These calculated values have been blurred a little, so none is exact

4H-SiC (P63mc), vacancy on the C site | approximate HSE06 | ε(+2/+1) above the valence band maximum: 1.45 eV
TaN, O in interstitial configuration, WC-type | approximate r2SCAN (remark: In r2SCAN a form with the displaced host atom further from the guest, or the host further rearranged, lies up to 2.0 eV below the lowest compact form) | migration barrier (along [0 0 1]): 3.93 eV
zinc-blende ZnS, interstitial N in charge state -1 | approximate HSE06 | migration barrier (in all three dimensions): 1.71 eV
zinc-blende CdTe, +3 state of Cl_Te with a neighbouring V_Te | approximate r2SCAN (remark: The guest and the vacancy have formal charges of one sign, so they may repel, and be kept together only by the definition; The lowest form's or the saddle's largest moves, in the smaller cell and then in HSE06, add up to over 0.8 Å, so HSE06's value is less sure) | migration energy (in all three dimensions): 0.84 eV